# Output of a DFT surrogate for known or invented materials (not calculations)

tetragonal TaSbO5 in P4/nmm; ML-r2SCAN; formation energy -2.18 eV per atom
SbYSe3 in Pnma; ML-HSE06+D3; formation energy -1.20 eV per atom
tetragonal Pd4Cu5Au intermetallic in P4/mmm; ML-r2SCAN; shear modulus 48.7 GPa
rhombohedral GaNb3(AsO4)6 in R3; ML-r2SCAN; bulk modulus 48.0 GPa
monoclinic RbZn3Ge4N11 in P21; ML-r2SCAN (remark: without LO-TO splitting); highest zone-center phonon frequency 1162 cm⁻¹
monoclinic Zr5Cl4 (zirconium chloride) in C2/m; ML-HSE06; predicted band gap 0.00 eV
tetragonal Ba2ZnN2(001)/hexagonal MoSe2(0001) heterojunction; ML-r2SCAN+rVV10 with HSE06 band edges; valence offset (film less substrate) 0.72 eV
monoclinic CsGe (cesium germanide) in C2/c; ML-r2SCAN (remark: without LO-TO splitting); highest zone-center phonon frequency 259 cm⁻¹
tetragonal Gd2MoO6 (gadolinium molybdenum oxide) in I-42m, (001) surface plane; ML-BEEF-vdW, on RPBE's structures; adsorption energy of O by BEEF-vdW 2.78 eV
amorphous Si86Sc14 oxynitride with 9% N; ML-HSE06 (remark: a learned potential made the glass); predicted gap with tail states 4.95 eV
amorphous Nb58Ca42 oxynitride with 26% N; ML-r2SCAN+rVV10 (remark: a learned potential made the glass); density 4.26 g/cm³
single-layer GaTe contacted by IrO2(110); ML-r2SCAN+rVV10; unrelaxed work of separation 0.65 J/m²
trigonal Fr3LaNb2O8 (francium lanthanum niobium oxide) in P-3m1, (0001) surface plane; ML-r2SCAN; ionization potential 5.74 eV
Lu2ScAlO6 in P21/c, (010) surface; ML-r2SCAN; ionization potential 6.21 eV
triclinic Ca3Mg3Cu4Te5Cl4O18 in P-1; ML-r2SCAN; predicted band gap 1.24 eV
rhombohedral NpMoO6 (neptunium molybdenum oxide) in R-3; ML-r2SCAN+U, with HSE06's ε∞; static dielectric constant 71
trigonal CaMnSe2 (calcium manganese selenide) in P3m1, Se interstitial (Se_i); ML-HSE06 (remark: further charges may be stable); transition level above valence band (+1/0) 0.43 eV
Sc5W3 in I4/mcm, (111) surface; ML-r2SCAN; work function 3.20 eV
amorphous Ti40Ta35B25 oxide; ML-r2SCAN+rVV10 (remark: a learned potential made the glass); density 5.14 g/cm³
cuprite Cu2O(111)/trigonal TiS2(0001); ML-r2SCAN+rVV10 (remark: this method failed a lab check); work of separation 0.92 J/m²
cubic ZnS(110)/orthorhombic GeSe(100) heterojunction; ML-r2SCAN+rVV10 with HSE06 band edges; valence offset (film less substrate) -1.41 eV
rhombohedral magnesium hexafluorostannate in R-3; ML-r2SCAN+U and HSE06; static dielectric constant 4.71
hexagonal boron monophosphide(10-10) surface in P63mc; ML-r2SCAN; ionization potential 5.14 eV
trigonal Cd3P8 (cadmium phosphide) in P-3m1; ML-HSE06, on the structure from r2SCAN+D4; electronic permittivity in HSE06 10.2